Estimates, from a fitted model

Reminder to self: ML-estimated static relative permittivity of Er2CoGeS5 = 18.

Reminder to self: ML-estimated static relative permittivity of Mn2As1.8P0.2O7 = 10.

Reminder to self: ML-estimated static relative permittivity of Ca0.4Sr0.6MnO3 = 37.

Reminder to self: ML-estimated static relative permittivity of Bi2Si0.88Ge0.12O5 = 37.

Reminder to self: ML-estimated static relative permittivity of Ca5Ta4S15 = 33.

Reminder to self: ML-estimated static relative permittivity of copper(II) iodide = 7.3.